Sr2PdTeO6 [C2/m]
functional: ML-r²SCAN
estimated change in band gap per unit volumetric strain: -2.29 eV

Sr6Ta3TiIn3O20 [C2/m]
functional: ML-r²SCAN
estimated change in band gap per unit volumetric strain: -3.53 eV